Task: estimate the ML-r2SCAN with HSE06 band edges result for magnesium on the lanthanum site in Ba<sub>2</sub>LaSbO<sub>6</sub> (R-3) (remark: further charges may be stable).
Answer: transition level ε(0/1-) measured from the VBM 0.98 eV

Q: What does ML-DD-RSH-CAM give for copper on the silicon site in BeSiAsP (I2<sub>1</sub>2<sub>1</sub>2<sub>1</sub>) (remark: further charges may be stable)?
A: The transition level ε(0/1-) measured from the VBM is 0.48 eV.

Task: estimate the ML-hybrid DFT (HSE06) result for N on S's site in Li4P2S6 (P-3m1) (remark: further charges may be stable).
Answer: transition level ε(0/1-) measured from the VBM 0.61 eV

Q: What does ML-r2SCAN+rVV10 with HSE06 band edges give for nitrogen on the selenium site in Sr<sub>2</sub>Ge<sub>2</sub>Se<sub>5</sub> (P2<sub>1</sub>/c) (remark: further charges may be stable)?
A: The transition level ε(0/1-) measured from the VBM is 0.56 eV.

Q: What does ML-hybrid DFT (HSE06) give for antisite zinc on the tellurium sublattice in ordered Hg<sub>0.5</sub>Zn<sub>0.5</sub>Te (I-42d) (remark: further charges may be stable)?
A: The transition level ε(0/1-) measured from the VBM is 0.92 eV.

Q: What does ML-r2SCAN+rVV10 with HSE06 band edges give for potassium on the barium site in BaS (Fm-3m) (remark: further charges may be stable)?
A: The transition level ε(0/1-) measured from the VBM is 0.42 eV.

Q: What does ML-r2SCAN with HSE06 band edges give for a missing oxygen atom in Mg<sub>2</sub>TiO<sub>4</sub> (C2/m) (remark: further charges may be stable)?
A: The transition level ε(0/1-) measured from the VBM is 4.21 eV.

Q: What does ML-r2SCAN with HSE06 band edges give for niobium on the hafnium site in SrHfN<sub>2</sub> (P4/nmm) (remark: further charges may be stable)?
A: The transition level ε(0/1-) measured from the VBM is 2.69 eV.

Task: estimate the ML-hybrid DFT (HSE06) result for silicon on the vanadium site in Cu<sub>6</sub>NbVTe<sub>8</sub> (P-42m) (remark: further charges may be stable).
Answer: transition level ε(0/1-) measured from the VBM 0.20 eV

Q: What does ML-r2SCAN with HSE06 band edges give for zirconium on the tin site in kesterite Ag<sub>2</sub>ZnSnS<sub>4</sub> (remark: further charges may be stable)?
A: The transition level ε(0/1-) measured from the VBM is 1.97 eV.

Task: estimate the ML-hybrid DFT (HSE06) result for antisite thallium on the sulfur sublattice in TlSbS<sub>2</sub> (C2/c) (remark: further charges may be stable).
Answer: transition level ε(0/1-) measured from the VBM 1.09 eV

Q: What does ML-r2SCAN+rVV10 with HSE06 band edges give for Ag vacancy in Ag2HgSiTe3S (Cm) (remark: further charges may be stable)?
A: The transition level ε(0/1-) measured from the VBM is 0.02 eV.

Task: estimate the ML-r2SCAN with HSE06 band edges result for manganese on the antimony site in Sb<sub>2</sub>O<sub>5</sub> (P2<sub>1</sub>2<sub>1</sub>2<sub>1</sub>) (remark: further charges may be stable).
Answer: transition level ε(0/1-) measured from the VBM 2.29 eV

Q: What does ML-r2SCAN+rVV10 with HSE06 band edges give for P on S's site in RbKS (Pnma) (remark: further charges may be stable)?
A: The transition level ε(0/1-) measured from the VBM is 2.15 eV.

Task: estimate the ML-hybrid DFT (HSE06) result for niobium on the zirconium site in Sc<sub>2</sub>ZrTaN<sub>5</sub> (Pm) (remark: further charges may be stable).
Answer: transition level ε(0/1-) measured from the VBM 1.77 eV

Task: estimate the ML-hybrid DFT (HSE06) result for nitrogen on the sulfur site in BaSe<sub>2</sub>S (Cc) (remark: further charges may be stable).
Answer: transition level ε(0/1-) measured from the VBM 1.20 eV

Q: What does ML-r2SCAN with HSE06 band edges give for antisite potassium on the cadmium sublattice in KCdAs<sub>3</sub>O<sub>9</sub> (Pnma) (remark: further charges may be stable)?
A: The transition level ε(0/1-) measured from the VBM is 1.43 eV.

Q: What does ML-hybrid DFT (HSE06) give for a missing strontium atom in Sr<sub>2</sub>ZnSb<sub>2</sub> (Ibam) (remark: further charges may be stable)?
A: The transition level ε(0/1-) measured from the VBM is 0.00 eV.

Q: What does ML-r2SCAN+rVV10 with HSE06 band edges give for potassium on the cadmium site in ordered Hg<sub>0.125</sub>Cd<sub>0.875</sub>Te (F-43m) (remark: further charges may be stable)?
A: The transition level ε(0/1-) measured from the VBM is 0.11 eV.

Task: estimate the ML-r2SCAN with HSE06 band edges result for a missing gadolinium atom in Eu<sub>3</sub>GdV<sub>4</sub>O<sub>16</sub> (C222) (remark: further charges may be stable).
Answer: transition level ε(0/1-) measured from the VBM 1.37 eV

Q: What does ML-hybrid DFT (HSE06) give for gallium on the germanium site in ordered Ge<sub>0.5</sub>Si<sub>0.5</sub> (F-43m) (remark: further charges may be stable)?
A: The transition level ε(0/1-) measured from the VBM is 0.04 eV.

Task: estimate the ML-hybrid DFT (HSE06) result for lithium on the strontium site in Sr<sub>2</sub>Bi<sub>2</sub>O<sub>5</sub> (P2<sub>1</sub>/m) (remark: further charges may be stable).
Answer: transition level ε(0/1-) measured from the VBM 0.84 eV

Task: estimate the ML-r2SCAN with HSE06 band edges result for nitrogen on the oxygen site in NaPO<sub>3</sub> (P-1) (remark: further charges may be stable).
Answer: transition level ε(0/1-) measured from the VBM 2.62 eV

Q: What does ML-r2SCAN with HSE06 band edges give for hafnium on the actinium site in AcAl<sub>3</sub>(BO<sub>3</sub>)<sub>4</sub> (R32) (remark: further charges may be stable)?
A: The transition level ε(0/1-) measured from the VBM is 6.44 eV.

Task: estimate the ML-r2SCAN with HSE06 band edges result for Ti on Nb's site in Cu3NbS4 (P-43m) (remark: further charges may be stable).
Answer: transition level ε(0/1-) measured from the VBM 0.41 eV

Q: What does ML-r2SCAN+rVV10 with HSE06 band edges give for tantalum on the bismuth site in Bi<sub>2</sub>O<sub>2</sub>(SO<sub>3</sub>) (Aem2) (remark: further charges may be stable)?
A: The transition level ε(0/1-) measured from the VBM is 3.40 eV.

Task: estimate the ML-r2SCAN with HSE06 band edges result for S on Rb's site in Rb2Hg6S7 (P42nm) (remark: further charges may be stable).
Answer: transition level ε(0/1-) measured from the VBM 0.73 eV

Q: What does ML-hybrid DFT (HSE06) give for S vacancy in InGeS3 (C2/m) (remark: further charges may be stable)?
A: The transition level ε(0/1-) measured from the VBM is 1.31 eV.

Q: What does ML-PBE0 give for sodium on the calcium site in fluorite CaF<sub>2</sub> (remark: further charges may be stable)?
A: The transition level ε(0/1-) measured from the VBM is 2.19 eV.

Q: What does ML-hybrid DFT (HSE06) give for Al on O's site in Gd8Lu7VO24 (P4mm) (remark: further charges may be stable)?
A: The transition level ε(0/1-) measured from the VBM is 2.58 eV.

Task: estimate the ML-r2SCAN with HSE06 band edges result for Te vacancy in Y2CdCu8SiTe9Se (C2) (remark: further charges may be stable).
Answer: transition level ε(0/1-) measured from the VBM 1.10 eV

Task: estimate the ML-r2SCAN with HSE06 band edges result for lithium on the zinc site in ZnGeAsP (Cc) (remark: further charges may be stable).
Answer: transition level ε(0/1-) measured from the VBM 0.01 eV